# Machine-learning estimates for possibly hypothetical materials (not first-principles results)

Sr$_5$Ag$_2$Th (I4/mcm, no. 140) by ML-r2SCAN meta-GGA → lowest plasmon energy ħω_pl 7.9 eV
La$_2$ZrAl$_6$ (P-3m1, no. 164) by ML-r2SCAN meta-GGA → lowest plasmon energy ħω_pl 13.8 eV
CaV$_2$Ni$_{20}$ (Fd-3m, no. 227) by ML-r2SCAN meta-GGA → lowest plasmon energy ħω_pl 9.7 eV
Y4TiGe8 (Pmm2) by ML-r2SCAN meta-GGA → lowest plasmon energy ħω_pl 15.9 eV
Sb$_2$GaSe$_3$ (P-3m1, no. 164) by ML-r²SCAN+rVV10 → lowest plasmon energy ħω_pl 15.7 eV
Pd$_8$Ir$_2$Rh (C2/m, no. 12) by ML-r2SCAN meta-GGA → lowest plasmon energy ħω_pl 10.8 eV
Y$_3$Mg$_5$ (Cmmm, no. 65) by ML-r2SCAN meta-GGA → lowest plasmon energy ħω_pl 11.4 eV
Y$_4$Bi$_2$PSe (P2/m, no. 10) by ML-r²SCAN+rVV10 → lowest plasmon energy ħω_pl 13.6 eV
Ba$_3$GaY (Cmcm, no. 63) by ML-r²SCAN+rVV10 → lowest plasmon energy ħω_pl 8.3 eV
Na15Ni4 (I-43d) by ML-r2SCAN meta-GGA → lowest plasmon energy ħω_pl 6.6 eV
Ra$_2$Rh$_2$Si (C2/c, no. 15) by ML-r2SCAN meta-GGA → lowest plasmon energy ħω_pl 10.0 eV
Y3In8O4 (Imma) by ML-r2SCAN meta-GGA → lowest plasmon energy ħω_pl 11.2 eV
Y2GaSi2 (Immm) by ML-r2SCAN meta-GGA → lowest plasmon energy ħω_pl 15.0 eV
Sc$_5$AlSb$_2$ (I4/mcm, no. 140) by ML-r2SCAN meta-GGA → lowest plasmon energy ħω_pl 15.3 eV
Zn$_7$Y$_4$Au (P-3m1, no. 164) by ML-r2SCAN meta-GGA → lowest plasmon energy ħω_pl 13.0 eV
Zr$_2$RhIrSn$_4$ (Amm2, no. 38) by ML-r2SCAN meta-GGA → lowest plasmon energy ħω_pl 16.1 eV